Machine-learning estimates, not calculations

When a Cu interstitial beside a Sc atom occupying a Si site in α-quartz SiO2 is calculated with surrogate HSE06, the binding energy (positive if they attract) (Fermi level at mid-gap) is 1.56 eV. We ran ML-estimated HSE06 on Li on the C sublattice directly beside one B atom in place of a host C atom in β-SiC and found that its binding energy (positive if they attract) (between neutral defects) is 1.45 eV. We ran ML-estimated r2SCAN on vacancy-assisted As on C sites (with V_C) in the +1 charge state in C (diamond-cubic) and found that its migration enthalpy is 8.15 eV. We ran estimated HSE06 on the first-neighbour pair formed by interstitial Co and K occupying one Ga site in monoclinic Ga2O3 (remark: shallow levels aren't counted) and found that its transition level for 0/-1 relative to the VBM is 3.33 eV. When the N_O-Sr_In pair in cubic In2O3 is calculated with estimated HSE06, the binding energy of the +1 complex is 1.27 eV. We ran ML-HSE06 on the nearest-neighbour configuration of a single La atom replacing B and C occupying one N site in c-BN and found that its binding energy in the neutral charge state is 1.03 eV. When Mo substituting for Hf paired with Sc on the Hf site in monoclinic HfO2 (P21/c) is calculated with ML-HSE06, the fixed-charge binding energy for Mo_Hf(-1) + Sc_Hf(-1) → Mo_Hf–Sc_Hf(-2) is -0.19 eV. We ran ML-HSE06 on the Zr_Mg-V_Mg complex in rock-salt MgO and found that its defect-pair binding energy for Zr_Mg(+2) + v_Mg(-1) → Zr_Mg–v_Mg(+1) is 1.36 eV. When Re substituting for La immediately neighbouring one As atom in place of a host La atom in hexagonal La2O3 is calculated with estimated HSE06 (remark: shallow levels aren't counted), the transition level above valence band (-2/-4) is 4.44 eV. When interstitial F in TiSi2 (C54) is calculated with ML-predicted r2SCAN, the energy barrier for diffusion (excluding formation) is 0.99 eV. We ran estimated HSE06 on Cl substituting for As next to Zn at a Ga site in zinc-blende GaAs (F-43m) and found that its binding energy (positive if they attract) (between neutral defects) is 1.73 eV. We ran surrogate HSE06 on the nearest-neighbour pair of Sc on the Ge sublattice and the C_O substitutional defect in rutile GeO2 and found that its pair binding energy at total charge 0 is 0.68 eV. We ran ML-predicted HSE06 on a complex of a Fe atom occupying a Si site and interstitial O in β-Si3N4 and found that its energy lowering upon pairing, Fe_Si(0) + O_i(0) → Fe_Si–O_i(0) is 0.79 eV. We ran ML-predicted HSE06 on Pd on Si's site next to interstitial Li in diamond cubic Si (Fd-3m) and found that its binding energy for E_F pinned at the conduction band's bottom is 0.9 eV. We ran ML-HSE06 on substitutional Fe on the Al site and the Sc-on-Al substitution side by side in alpha-Al2O3 (R-3c) and found that its binding energy, neutral complex from neutral partners is 0.14 eV. When Sc at a site normally held by Ga and Ag on the Ga sublattice side by side in wurtzite GaN (P63mc) is calculated with ML-estimated HSE06, the fixed-charge binding energy for Ag_Ga(0) + Sc_Ga(0) → Ag_Ga–Sc_Ga(0) is 0.08 eV.